Surrogate-model predictions for known or invented materials (not first-principles results)

Ag₂BaSiSe₄ (I-42m, #121) by ML-r2SCAN+rVV10 → static ε_r 11
TiSbMoO₆ (P4₂nm, #102) by ML-r2SCAN+U and HSE06 → static ε_r 19
Rb₂Te₂ (P-62m, #189) by ML-r2SCAN and r2SCAN+rVV10 → static ε_r 6.0
VO₅As (P4/n, #85) by ML-r2SCAN and r2SCAN+rVV10 → static ε_r 12
KBaAmO4 (I4mm) by ML-r²SCAN → static ε_r 18
ZnGdSbO (P4/nmm, #129) by ML-HSEsol → static ε_r 25
Li6BeCrIn3O10 (C2) by ML-r2SCAN+U, with HSE06's ε∞ → static ε_r 14
CuTaWO6 (P-421m) by ML-r²SCAN → static ε_r 57
GeSi2S6 (I-42d) by ML-r²SCAN → static ε_r 7
K3CeAgSe2S3 (C2/m) by ML-r2SCAN and r2SCAN+rVV10 → static ε_r 11
MoNiSrBaO₆ (P2₁/c, #14) by ML-r²SCAN → static ε_r 23
AlLuO₃ (R-3c, #167) by ML-r²SCAN → static ε_r 26